Ho₃Si₅RuRh₃ in I4/mmm, tetragonal was studied in ML-r2SCAN, where its elastic stiffness constant C11 equals 265 GPa.

MnV8Cu4Ag5S in P4/mmm was studied in ML-r2SCAN, where its elastic stiffness constant C11 equals 187 GPa.

Within ML-r2SCAN, La₂Fe₂GaGe₃ in P1, triclinic is found to have an elastic stiffness constant C11 of 148 GPa.

Within ML-r²SCAN+rVV10, La5YbN6 in C2/m is found to have an elastic stiffness constant C11 of 227 GPa.